ML estimates for materials that may not exist (not calculations):

## tetragonal NaAlTe4Ru2S2 (No. 140)
ML-r2SCAN+rVV10 results
remark: without LO-TO splitting
highest Γ-point phonon frequency: 447 cm-1

## rhombohedral CaCuTiVO6 (No. 146)
ML-HSE06 results
remark: without LO-TO splitting
highest Γ-point phonon frequency: 823 cm-1